| Formula | Space group | Case | Functional | Remark | Result |
|---|---|---|---|---|---|
| Ag$_{3}$Mg$_{2}$(SO$_{4}$)$_{3}$ | C2/c | - | ML-HSE06 hybrid DFT | - | predicted E$_{gap}$ 0.13 eV |
| Y$_{3}$Cu$_{4}$B$_{4}$C$_{3}$ | I4/mmm | (110) surface | ML-r2SCAN meta-GGA | - | E$_{vac}$ − E$_{F}$ 3.47 eV |
| Pd | I4/mmm | Ru in dilute solid solution | ML-r2SCAN meta-GGA | - | impurity solution energy relative to its pure element 0.47 eV |
| platinum zinc silicide (Pt$_{7}$ZnSi$_{2}$) | I4/mmm | (001) surface | ML-BEEF-vdW, on RPBE's structures | - | adsorption energy ΔE_H calculated with the BEEF-vdW functional -0.28 eV |
| In$_{0.625}$Ga$_{0.375}$As$_{0.8125}$P$_{0.1875}$/Al$_{0.6875}$Ga$_{0.3125}$As$_{0.6875}$Sb$_{0.3125}$ heterojunction, (110) orientation, at the in-plane lattice constant of InP | - | - | ML-HSE06+SOC | this method failed a lab check | conduction band offset E$_{c}$(Al$_{0.6875}$Ga$_{0.3125}$As$_{0.6875}$Sb$_{0.3125}$) − E$_{c}$(In$_{0.625}$Ga$_{0.375}$As$_{0.8125}$P$_{0.1875}$) 0.90 eV |
| K2PaNbO6 | P21 | - | ML-r2SCAN meta-GGA | - | bulk modulus B 106 GPa |
| Ba$_{2}$FeAsO$_{6}$ | Fm-3m | calculated at 300 K | ML-r²SCAN+U | - | monoisotopic lattice thermal conductivity 6.7 W/mK |
| hexagonal tungsten diselenide (0001) grown on cubic ruthenium aluminide (100), fit 2 | - | - | ML-r²SCAN+rVV10 | this method failed a lab check | W$_{sep}$ 1.84 J/m² |
| potassium yttrium scandium selenide (K$_{2}$YScSe$_{4}$) | C2 | (100) surface | ML-r²SCAN+rVV10 | - | valence band maximum below the vacuum level 4.19 eV |
| Ca(111) on WSi2(001) (molybdenum disilicide structure) | - | - | ML-r²SCAN+rVV10 | this method failed a lab check | W$_{sep}$ 2.57 J/m² |
| amorphous hafnium titanium silicon yttrium oxide (Hf$_{0.31}$Ti$_{0.28}$Si$_{0.26}$Y$_{0.15}$O$_{1.925}$) | - | - | ML-r²SCAN with HSE06's shift | a learned potential made the glass; this method failed a lab check | predicted Tauc gap energy E$_{T}$ 4.45 eV |
| intermetallic PdAuGa$_{4}$ | I4$_{1}$/amd | (211) surface | an ML model of the study of adsorption in HSE06 (starting from r²SCAN's structures) | - | HSE06 adsorption energy of CO -0.43 eV |
| amorphous silicon aluminum scandium oxide (Si$_{0.56}$Al$_{0.36}$Sc$_{0.08}$O$_{1.78}$) | - | - | an ML model of a learned potential | - | density (d) 2.48 g cm⁻³ |
| lanthanum silicide (LaSi$_{2}$) | I4$_{1}$/amd | - | ML-r2SCAN meta-GGA | - | resistivity ρ at 300 K 23.7 μΩ·cm |
| Pt$_{3}$Sn(111)/nickel monosilicide (111) (MnP structure) stack | - | - | ML-r²SCAN+rVV10 | this method failed a lab check | W$_{sep}$ 3.17 J/m² |
| Al2AsP | P-4m2 | Al and As on each other's sites, charge: 0 | ML-r²SCAN+rVV10 | - | total energy change on exchanging the positions of two nearby atoms 4.02 eV |
| amorphous Mg$_{52}$O$_{39.8}$N$_{8.2}$ | - | - | ML-r2SCAN meta-GGA | a learned potential made the glass | predicted gap with tail states 2.23 eV |
| zirconium manganese selenide (Zr$_{3}$Mn$_{3}$Se$_{10}$) | Cmmm | - | ML-r²SCAN+rVV10 | - | enthalpy of formation -1.19 eV per atom |
| yttrium silicide (Y$_{6}$Si$_{5}$) | C2/m | - | ML-r²SCAN+rVV10 | - | rigidity modulus 54 GPa |
| Mo2SiO5 | P-1 | Mo migration by the vacancy mechanism, charge: 2, path: the easiest | ML-HSE06 on a learned potential's paths | - | migration barrier 1.88 eV |
| Ba$_{2}$Ge$_{5}$O$_{12}$ | P2$_{1}$2$_{1}$2$_{1}$ | - | ML-r2SCAN meta-GGA | - | electronic part of the relative permittivity (ε$_{el}$) 3.14 |
| ordered ScIn$_{0.25}$Al$_{0.75}$ | Pmma | - | ML-r2SCAN meta-GGA | - | bulk modulus B 78 GPa |
| hexagonal tantalum disulfide (0001) grown on cubic boron phosphide (111)A, fit 3 | - | - | ML-r²SCAN+rVV10 | this method failed a lab check | W$_{sep}$ 1.14 J/m² |
| Li2PtGe2 | R-3m | (10-14) surface | ML-r2SCAN meta-GGA | - | E$_{vac}$ − E$_{F}$ 3.70 eV |